Surrogate-model predictions

At the surrogate r²SCAN+rVV10 level, an Im-3m Li(100)/P6$_{4}$22 TaSi$_{2}$(10-10) stack shows an ideal work of separation of 2.07 J m-2.

At the surrogate r²SCAN+rVV10 level, a P6/mmm YB$_{2}$(11-20)/Pnma SrNbO$_{3}$(010) stack shows an ideal work of separation of 2.16 J m-2.

At the surrogate r²SCAN+rVV10 level, Pnma Ni2Si(001) on P63mc AlN(10-10) (remark: this method failed a lab check: work of separation) shows an ideal work of separation of 2.76 J m-2.

According to surrogate r²SCAN+rVV10, Pm-3m NbIr3(100) on Pnma YScO3(001) (remark: this method failed a lab check: work of separation) has an ideal work of separation of 2.28 J m-2.

According to surrogate r²SCAN+rVV10, a Fm-3m Ir$_{2}$P(111)/Fm-3m Li$_{2}$Te(111) stack (remark: this method failed a lab check: work of separation) has an ideal work of separation of 1.14 J m-2.

According to surrogate r²SCAN+rVV10, a Fd-3m MgSc$_{2}$S$_{4}$(110)/Cc Cu$_{2}$GeSe$_{3}$(010) stack has an ideal work of separation of 0.74 J m-2.

At the surrogate r²SCAN+rVV10 level, Pnma TiSi(110) on Fm-3m Cs2PtCl6(100) (remark: this method failed a lab check: work of separation) shows an ideal work of separation of 0.47 J m-2.

At the surrogate r²SCAN+rVV10 level, P6322 Ni3N(10-11) on I41/amd Sn(110) shows an ideal work of separation of 3.39 J m-2.

At the surrogate r²SCAN+rVV10 level, a Ba(110) coating on Pd$_{2}$Si(11−21) (Fe2P type) (remark: this method has passed no lab check, and failed one on pairs that react) shows an ideal work of separation of 2.06 J m-2.

According to surrogate r²SCAN+rVV10, a Pm-3m NdCd(110)/Pm-3m LaAlO$_{3}$(110) stack (remark: this method failed a lab check: work of separation) has an ideal work of separation of 1.89 J m-2.

According to surrogate r²SCAN+rVV10, a Pbam Pb$_{3}$O$_{4}$(110)/F-43m BAs(111)B stack has an ideal work of separation of 1.72 J m-2.

At the surrogate r²SCAN+rVV10 level, Cmce KO(010) on P63/mmc CuAlO2(10-10) shows an ideal work of separation of 0.45 J m-2.

At the surrogate r²SCAN+rVV10 level, P63/mcm Zr5Ge3(10-10) on Pnma Cr3C2(001) shows an ideal work of separation of 4.07 J m-2.

According to surrogate r²SCAN+rVV10, a P-3m1 MgBe$_{2}$N$_{2}$(0001)/P6$_{3}$/mmc AgAlO$_{2}$(11-20) stack has an ideal work of separation of 1.25 J m-2.

At the surrogate r²SCAN+rVV10 level, a Fm-3m Ni(111)/I-42m Cu$_{2}$CdGeTe$_{4}$(001) stack (remark: this method failed a lab check: work of separation) shows an ideal work of separation of 1.93 J m-2.

At the surrogate r²SCAN+rVV10 level, P-3m1 MgI2(0001) on Cmcm SnSe(010) shows an ideal work of separation of 0.22 J m-2.